ML estimates for materials that may not exist.

ML-r2SCAN gives Mg9Pb5 (R-3) a C44 of 22.8 GPa.